A fitted model's guesses for real and hypothetical materials (not simulated directly):

Task: estimate the ML-r2SCAN meta-GGA result for HfFe4Si3 (I4/mcm, #140).
Answer: ν 0.27

Task: estimate the ML-r2SCAN meta-GGA result for La2CuZn4Al3 (P-4m2, #115).
Answer: ν 0.27

Task: estimate the ML-r2SCAN+U result for Ni2Ti3Nb(PO4)6 (R3).
Answer: ν 0.32

Task: estimate the ML-r2SCAN meta-GGA result for CaTcNiGe2 (I-4m2, #119).
Answer: ν 0.29

Task: estimate the ML-r2SCAN meta-GGA result for RaCuTe2O7 (Ama2, #40).
Answer: ν 0.27

Task: estimate the ML-r2SCAN meta-GGA result for Hf3Pt2Ge2 (P-42m).
Answer: ν 0.34

Task: estimate the ML-r2SCAN meta-GGA result for TiBeSi3 (Cmmm, #65).
Answer: ν 0.19

Task: estimate the ML-r2SCAN+U result for AlVCoAsO6 (P2, #3).
Answer: ν 0.29

Task: estimate the ML-r2SCAN meta-GGA result for InSiF7 (Cmmm).
Answer: ν 0.29

Q: What does ML-r2SCAN meta-GGA give for HfCuAl5 (P4/mmm)?
A: The ν is 0.30.

Q: What does ML-r2SCAN meta-GGA give for Ta21Co3Te6Mo8 (Cm, #8)?
A: The ν is 0.30.

Task: estimate the ML-r2SCAN meta-GGA result for La7Se10 (I-4).
Answer: ν 0.29

Task: estimate the ML-r2SCAN meta-GGA result for SmHfF7 (P2_1/c, #14).
Answer: ν 0.25

Q: What does ML-r2SCAN meta-GGA give for Mg12Ni2Bi3Sb (Cmme)?
A: The ν is 0.27.

Q: What does ML-r2SCAN meta-GGA give for HfVSiB2 (R32, #155)?
A: The ν is 0.20.

Q: What does ML-r2SCAN meta-GGA give for Mn6V7Zn3Ga6Ir6 (Cmm2, #35)?
A: The ν is 0.29.

Task: estimate the ML-r2SCAN meta-GGA result for Ag7TaS6 (Pc).
Answer: ν 0.39

Task: estimate the ML-r2SCAN meta-GGA result for InFe2Ni2Mo (Pmmn).
Answer: ν 0.34

Task: estimate the ML-r2SCAN meta-GGA result for Sc2RhZn (P4/mmm, #123).
Answer: ν 0.31

Task: estimate the ML-r2SCAN+rVV10 result for C2H9GaN2 (Cc, #9).
Answer: ν 0.27

Task: estimate the ML-r2SCAN meta-GGA result for Sc2NiP (Cmcm, #63).
Answer: ν 0.27

Task: estimate the ML-r2SCAN meta-GGA result for ordered Ba0.5Ca0.5Ga (Pnma, #62).
Answer: ν 0.25

Task: estimate the ML-r2SCAN meta-GGA result for ZrAg2In (Fm-3m, #225).
Answer: ν 0.38

Task: estimate the ML-r2SCAN meta-GGA result for NbMo2Rh6 (C222).
Answer: ν 0.29